Estimated by a model fitted to DFT

## tetragonal ZrO2, W_int^+6
ML-estimated r2SCAN results
migration barrier: 3.12 eV

## α-Al2O3, Ti_Al substitutional defect next to the Li-on-Al substitution
surrogate HSE06 results
binding energy (positive if they attract) (between neutral defects): 3.75 eV

## diamond cubic Si, complex of substitutional Pd on the Si sublattice and a C interstitial
ML-predicted HSE06 results
remark: shallow levels aren't counted
transition level above valence band (0/-1): 0.75 eV

## alpha-quartz SiO2 (P3221), B_Si-Sb_Si complex
ML-predicted HSE06 results
remark: shallow levels aren't counted
0/-2 thermodynamic level below the CBM: 2.14 eV

## rutile SnO2 (P42/mnm), interstitial Be paired with a Cl interstitial
surrogate HSE06 results
remark: shallow levels aren't counted
transition level above valence band (+3/+1): 2.55 eV

## Cu2O (Pn-3m), Te(i) carrying total charge +6, cuprite
ML-r2SCAN results
migration barrier: 1.9 eV

## beta-Ga2O3 (C2/m), W at a site normally held by Ga with the Si_Ga substitutional defect as its nearest neighbour
surrogate HSE06 results
energy gain upon Si_Ga(+1) + W_Ga(0) → Si_Ga–W_Ga(+1): -0.04 eV

## w-AlN, Be at an interstitial site paired with Sn at a site normally held by Al at nearest-neighbour distance
ML-estimated HSE06 results
remark: shallow levels aren't counted
CBM-referenced depth of ε(+3/+1): 2.94 eV

## Ge, mobile interstitial Y with charge +3, diamond-cubic
ML-predicted HSE06 results
activation energy for migration: 1.41 eV

## β-Si3N4, complex of the Si-on-N substitution and Nb substituting for Si at nearest-neighbour separation
surrogate HSE06 results
binding energy evaluated at mid-gap: 1.07 eV

## hexagonal La2O3, +3 state of Br atom at an interstitial site
ML-HSE06 results
migration barrier: 1.55 eV

## zinc-blende GaP, F_P substitutional defect in the first coordination shell of Cl occupying one P site
surrogate HSE06 results
remark: shallow levels aren't counted
transition level above valence band (-1/-2): 2.21 eV

## SiGe, ordered as zinc blende (the real alloy is random), 1NN complex of the Sb-on-Si substitution with an extra Mn atom between lattice sites
ML-predicted HSE06 results
complex binding energy with E_F at the valence band's top: -0.46 eV

## rutile GeO2 (P42/mnm), Al on Ge's site next to Si on Ge's site
ML-predicted HSE06 results
remark: shallow levels aren't counted
0/-1 level relative to the VBM: 0.38 eV

## bixbyite Y2O3, +2 state of Co(i)
surrogate r2SCAN results
migration barrier: 1.11 eV

## YOF (R-3m), Ti interstitial, q = +2, rhombohedral
ML-estimated r2SCAN results
migration barrier: 1.82 eV

## 3C-SiC, Be replacing a Si atom paired with an O atom at an interstitial site
ML-predicted HSE06 results
remark: shallow levels aren't counted
0/-1 level relative to the VBM: 1.17 eV

## zinc-blende GaAs (F-43m), complex of a single Be interstitial and the Ge-on-Ga substitution at nearest-neighbour separation
ML-HSE06 results
binding energy (positive if they attract) (Ge_Ga(+1) + Be_i(0) → Ge_Ga–Be_i(+1)): 0.27 eV

## B4 ZnO, Ba substituting for Zn immediately neighbouring Ag at a site normally held by Zn
estimated HSE06 results
pair binding energy (Ag_Zn(+1) + Ba_Zn(0) → Ag_Zn–Ba_Zn(+1)): 0.18 eV

## HfSiO4 (I41/amd), migration of interstitial Ag, zircon-type, charge +2
surrogate HSE06 results
migration energy: 0.26 eV

## CdTe, I on the Te site paired with a Te vacancy, q = +1, zinc-blende
surrogate r2SCAN results
migration energy: 1.67 eV

## C (Fd-3m), one C atom in an interstitial position as a nearest neighbour of Cd on the C sublattice
estimated HSE06 results
Fermi-level-dependent binding energy at mid-gap: 3.79 eV

## bixbyite In2O3 (Ia-3), complex of a vacancy left by a missing In atom and the Hf-on-In substitution at nearest-neighbour separation
surrogate HSE06 results
defect-pair binding energy for Hf_In(+1) + v_In(0) → Hf_In–v_In(+1): 0.49 eV

## Si2N2O (Cmc21), H interstitial beside a Cu_Si substitution
ML-HSE06 results
energy gain upon Cu_Si(-1) + H_i(+1) → Cu_Si–H_i(0): 1.9 eV